Crystal & Space group & Theory & Electron effective mass m* [m₀] \\
\hline
GaO(OH) & P63mc & ML-r²SCAN+rVV10 & 0.34 \\
Na4HfTiP4O16 & P1 & ML-r2SCAN meta-GGA & 19.6 \\